Estimated by a model fitted to DFT

YSb(100) [Fm-3m] grown on Bi2OS2(001) [P4/nmm] was studied in ML-estimated r2SCAN+rVV10 (remark: this method failed a lab check: work of separation), where its separation work equals 0.7 J m-2.
Zr2Si(001) [I4/mcm] grown on LaPd3(100) [Pm-3m] was studied in ML-estimated r2SCAN+rVV10, where its separation work equals 4.5 J m-2.
Within ML-estimated r2SCAN+rVV10, HfRu(110) [Pm-3m] grown on BN(110) [F-43m] (remark: this method failed a lab check: work of separation) is found to have a separation work of 2.9 J m-2.
Fd-3m YRh2(111) on P63/mmc InSe(0001) was studied in ML-estimated r2SCAN+rVV10 (remark: this method failed a lab check: work of separation), where its separation work equals 1.6 J m-2.
Within ML-estimated r2SCAN+rVV10, V2C(010) [Pbcn] grown on Ta5N6(0001) [P63/mcm] is found to have a separation work of 3.2 J m-2.
Within ML-estimated r2SCAN+rVV10, I-42d MgSiAs2(110) on C2/m PaOBr3(10-1) is found to have a separation work of 0.4 J m-2.
Within ML-estimated r2SCAN+rVV10, YScO3(100) [Pnma] grown on NaMgF3(010) [Pnma] is found to have a separation work of 1.1 J m-2.
Within ML-estimated r2SCAN+rVV10, Fe(110)/TiSi(110) (FeB structure) (remark: this method has passed no lab check, and failed one on pairs that react) is found to have an ideal work of separation (W_sep) of 3.5 J m-2.
Within ML-estimated r2SCAN+rVV10, HfRu(100) [Pm-3m] grown on TaN(100) [Fm-3m] is found to have a separation work of 5.2 J m-2.
Within ML-estimated r2SCAN+rVV10, Ag(111) [Fm-3m] grown on CuI(111)A [F-43m] (remark: this method failed a lab check: work of separation) is found to have a separation work of 0.7 J m-2.
Within ML-estimated r2SCAN+rVV10, Re(0001) on SrO(001) (rock salt structure) (remark: this method failed a lab check: a work of adhesion's change between two substrates) is found to have an ideal work of separation (W_sep) of 1 J m-2.
NbN(10-10) [P-6m2] grown on CuScO2(11-20) [P63/mmc] was studied in ML-estimated r2SCAN+rVV10 (remark: this method failed a lab check: work of separation), where its separation work equals 1 J m-2.
P4/mmm CuAu(001) on P21 Te2O5(001) was studied in ML-estimated r2SCAN+rVV10 (remark: this method failed a lab check: work of separation), where its separation work equals 1.3 J m-2.
Within ML-estimated r2SCAN+rVV10, Fm-3m Ag(100) on Fd-3m Ti2C(100) is found to have a separation work of 2.1 J m-2.
Within ML-estimated r2SCAN+rVV10, BaSe3(001) [P-421m] grown on Ag2BaSnSe4(001) [I222] is found to have a separation work of 0.7 J m-2.
Within ML-estimated r2SCAN+rVV10, AuSn(10-10) [P63/mmc] grown on InP(100) [F-43m] (remark: this method failed a lab check: work of separation) is found to have a separation work of 1.3 J m-2.